| compound | symmetry | system | functional | remark | result |
|---|---|---|---|---|---|
| YGa3Al2 | P-3m1 | - | ML-r2SCAN | - | free-carrier plasma frequency 5.7 eV |
| monoclinic Ga1 O8 Te2 Tl1 | C2/m, no. 12 | - | ML-r2SCAN | - | formation enthalpy -1.1 eV/atom |
| tetragonal Sr-Cu-Au compound Sr₂CuAu | P4/mmm, no. 123 | - | ML-r2SCAN | - | bulk modulus B 37 GPa |
| CdAl4Sb4S | I-4 | (110) surface | ML-r2SCAN+rVV10 | - | surface energy per unit area 0.7 J/m2 |
| cubic Al3 I1 Li4 O12 Si3 | P4̄3n, no. 218 | Al_Si + Si_Al antisite pair, charge: 0 | ML-r2SCAN | - | formation energy of a close antisite pair 1.3 eV |
| hafnium ditelluride (0001) [P3̄m1]/molybdenum ditelluride (0001) [P6₃/mmc] | - | - | ML-r2SCAN+rVV10 | this method failed a lab check | interface separation energy 0.3 J/m2 |
| indium phosphide (110)/scandium diboride interface | - | - | ML-r2SCAN with HSE06 band edges | this method failed a lab check | barrier height ΦBn 0.3 eV |
| monoclinic Al1 Ni3 Si12 | P2₁/m, no. 11 | - | ML-r2SCAN | - | modulus of elasticity in shear 65 GPa |
| Pr2V3Cl11O3F4 | Pm | O on Cl's site | ML-r2SCAN+rVV10 with HSE06 band edges | further charges may be stable; 4f levels left out | (+/0) defect level above the top of the valence band 0.9 eV |
| monoclinic ordered Cs₀.₂₅Rb₁.₅Na₀.₂₅CeSe₃ | C2/m, no. 12 | - | ML-r2SCAN+rVV10 | - | predicted band gap 1.0 eV |
| orthorhombic CaMgSi (calcium magnesium silicide) | Pnma, no. 62 | La-for-Ca substitution, in the growth that favours it most | ML-r2SCAN with HSE06 band edges | further charges may be stable | formation energy ΔEf with the Fermi level at the center of the bandgap 0.2 eV |
| orthorhombic CdBeSe₂ (cadmium beryllium selenide) | Pmc2₁, no. 26 | - | ML-r2SCAN and r2SCAN+rVV10 | - | static relative permittivity 9 |